Estimated by a model fitted to DFT

{"formula": "ScAuSn(100) with a Cu(111) overlayer", "xc": "ML-predicted r2SCAN+rVV10", "remark": "this method failed a lab check: work of separation", "work of separation [J/m²]": 2.22}
{"formula": "hexagonal CdSe(11-20) with a RhTe(10-11) overlayer", "xc": "ML-predicted r2SCAN+rVV10", "remark": "this method failed a lab check: work of separation", "work of separation [J/m²]": 0.88}
{"formula": "cubic C(111) with a Mo3Si(111) overlayer", "xc": "ML-predicted r2SCAN+rVV10", "remark": "this method failed a lab check: work of separation", "work of separation [J/m²]": 6.06}
{"formula": "Fm-3m Cu(100) on P63/mmc CaIn2P2(0001)", "xc": "ML-predicted r2SCAN+rVV10", "remark": "this method failed a lab check: work of separation", "work of separation [J/m²]": 2.27}
{"formula": "monoclinic MoO2(10-1) with a Ni3Si(111) overlayer", "xc": "ML-predicted r2SCAN+rVV10", "work of separation [J/m²]": 1.62}
{"formula": "In(001) with a Nb2Se(100) overlayer", "xc": "ML-predicted r2SCAN+rVV10", "work of separation [J/m²]": 1.43}
{"formula": "CdTe(100) with a Ba3In2O6(001) overlayer", "xc": "ML-predicted r2SCAN+rVV10", "work of separation [J/m²]": 0.54}
{"formula": "ZnSiO3(100) with a MgO2H2(0001) overlayer", "xc": "ML-predicted r2SCAN+rVV10", "work of separation [J/m²]": 1.02}
{"formula": "GeSe(001) with a Ga(001) overlayer", "xc": "ML-predicted r2SCAN+rVV10", "remark": "this method failed a lab check: work of separation", "work of separation [J/m²]": 0.57}
{"formula": "F-43m CdTe(100) on P63/mmc MoS2(0001)", "xc": "ML-predicted r2SCAN+rVV10", "work of separation [J/m²]": 0.25}
{"formula": "Pm-3m NdZn(100) on Aem2 Bi2TeO5(100)", "xc": "ML-predicted r2SCAN+rVV10", "remark": "this method failed a lab check: work of separation", "work of separation [J/m²]": 2.82}
{"formula": "Ni(100) with an YMg(110) overlayer", "xc": "ML-predicted r2SCAN+rVV10", "work of separation [J/m²]": 3.61}
{"formula": "MoSi2(001) with a Ga(010) overlayer", "xc": "ML-predicted r2SCAN+rVV10", "remark": "this method has passed no lab check, and failed one on pairs that react", "work of separation [J/m²]": 2.15}
{"formula": "ZrMo2(110) with a NdPt2(110) overlayer", "xc": "ML-predicted r2SCAN+rVV10", "work of separation [J/m²]": 4.66}
{"formula": "ZnSiO3(110) with a TmMg(100) overlayer", "xc": "ML-predicted r2SCAN+rVV10", "remark": "this method failed a lab check: work of separation", "work of separation [J/m²]": 2.79}
{"formula": "NdGa2(10-11) with an Al(100) overlayer", "xc": "ML-predicted r2SCAN+rVV10", "work of separation [J/m²]": 1.99}